Estimates, from a fitted model

For each compound: ML-estimated Debye temperature [K]; ML-estimated volume per atom [Å³ per atom]
Al1.3Co0.7 is 580, 13.5
YbAg3Sn2Pt2 is 170, 18.7
Te1.36MoS0.64 is 231, 23
CdSrSb₂ is 198, 30
CuIr2Te3.7S0.3 (P-3m1) is 161, 22
SbTe3 is 151, 33
Pr₅Mo₂Se₂ is 182, 26
Mn0.43Co0.57Ge is 382, 13.7
BaCeP is 193, 32
BaPCu₃ is 269, 18.7
Ti₃Ni₃Bi₃Se is 257, 18.6
NaSb₂ is 175, 31
CdH₄Mn₂O₅ is 383, 9.7
CaMg₂Cu is 309, 24
GaMg₂Si₂Ir₅ is 342, 13.8
ZrMo2NiAg2 is 311, 16.2
TbIn2Fe10 is 338, 14.5
Ir₀.₇Al₀.₃Te₂ is 216, 25
Al0.4Sn0.6Bi4Te7 is 153, 33
ErCu₂Al₃ (Cmmm, no. 65) is 409, 16.5
LaFeSi₂ is 422, 18.2
Nb₂In₀.₅₇Sn₀.₄₃C (P6₃/mmc, no. 194) is 406, 15.6
Nb₄ReSi₃ is 431, 15.5
BaAl₂Mn₉ is 352, 16.2
Ba0.04V0.87Co0.96Sb (F-43m) is 358, 16.5
DySe3 is 203, 24
SrAl₂As₂ is 340, 24
Li₀.₈₈Nb₃O₀.₁N₃.₉ is 576, 10.2
OsC₂ is 605, 9.4
Fe₃Ir is 354, 12.9
Mg₃Sb₀.₄₄₇₇P₀.₀₄₉₈Bi₁.₄₉₂₅Te₀.₀₁ is 185, 27
BaBi₂Rh₂ is 154, 25